triclinic HgH19C14Br3N4 (space group P1, no. 1) was studied in ML-r²SCAN+rVV10 shifted to the HSE06 gap, where its direct absorption at 589 nm equals 0.0 per μm.

Within ML-r²SCAN + spin-orbit coupling, cubic CaAsB12 (space group Fm-3m, no. 225) is found to have a conduction spin splitting coefficient α of 0.0000 eV Å.

Within ML-r²SCAN and HSE06, cubic BaPt(CN)6 (space group Fm-3m, no. 225) is found to have a total infrared intensity of 1094 km/mol.

Within ML-DFT-r2SCAN, orthorhombic Au8Pd3Sn2 (space group Cmmm, no. 65) is found to have an interband ε2 (2 eV) of 14.5.